Estimates, from a fitted model

ML-estimated enthalpy of formation from the elements [eV/atom]:
Na2ZnCl2O, -1.89
Ba3LuTa3O12, -3.38
Be2Ge, -0.09
TlIBr2, -0.53
Sr3AlN, -0.55
TiH4C4O10, -1.41
Rb2PtCl4, -1.58
Cu3BiSe4, -0.23
HoSb3, -0.63
Mo1.05Pt0.95, -0.30
MoGe2Se5 (space group #12), -0.45
DySe, -2.08
LiHoO2, -3.24
ScBr3, -1.99
CsNLi2, -0.24
Br2O5 (space group #194), 0.06